Surrogate-model predictions

Crystal  Functional  Remark  Result
P-1 Mg2V2O7(010) on R-3c LaAlO3(10-14)  ML-estimated r2SCAN+rVV10  -  separation work 1.37 J m⁻²
TiNiSn(100) (F-43m) on Sr3Sn2O7(100) (Cmcm)  ML-estimated r2SCAN+rVV10  -  separation work 1.41 J m⁻²
Fm-3m SrS(100) on I-4 ZnGa2Te4(100)  ML-estimated r2SCAN+rVV10  -  separation work 0.31 J m⁻²
ThSe(100) (Fm-3m) on AgAlO2(10-10) (P63/mmc)  ML-estimated r2SCAN+rVV10  this method failed a lab check: work of separation  separation work 1.67 J m⁻²
LiF(100) (Fm-3m) on CaGeN2(001) (I-42d)  ML-estimated r2SCAN+rVV10  -  separation work 0.66 J m⁻²
Ru5Si3(100) (Pbam) on Pt(110) (Fm-3m)  ML-estimated r2SCAN+rVV10  -  separation work 4.78 J m⁻²
NiAl(110) on NbC(110) (rock salt structure)  ML-estimated r2SCAN+rVV10  this method has passed no lab check, and failed one on pairs that react  ideal work of separation (W_sep) 3.33 J m⁻²
P4/mmm TiAl(101) on P63/mmc AuSn(0001)  ML-estimated r2SCAN+rVV10  -  separation work 2.71 J m⁻²
Fm-3m LaH2(111) on Fm-3m PbTe(111)  ML-estimated r2SCAN+rVV10  this method failed a lab check: work of separation  separation work 1.21 J m⁻²
CdS(110) (F-43m) on Rb2Te(110) (Fm-3m)  ML-estimated r2SCAN+rVV10  -  separation work 0.58 J m⁻²
TaSe3(001) (P21/m) on GaF3(01-12) (R-3c)  ML-estimated r2SCAN+rVV10  this method failed a lab check: work of separation  separation work 0.22 J m⁻²
Fm-3m Th(110) on Pnma Ca2Si(100)  ML-estimated r2SCAN+rVV10  this method failed a lab check: work of separation  separation work 1.41 J m⁻²
MoO2(010) (P21/c) on CuS(0001) (P63/mmc)  ML-estimated r2SCAN+rVV10  -  separation work 0.76 J m⁻²
Pna21 ZnSiN2(100) on I41/a CaMoO4(101)  ML-estimated r2SCAN+rVV10  -  separation work 1.19 J m⁻²
VNi3(112) (I4/mmm) on TiIr3(110) (Pm-3m)  ML-estimated r2SCAN+rVV10  -  separation work 5.04 J m⁻²
LaSeF(10-10) (P63/mmc) on BiFeO3(11-20) (R3c)  ML-estimated r2SCAN+rVV10  -  separation work 0.83 J m⁻²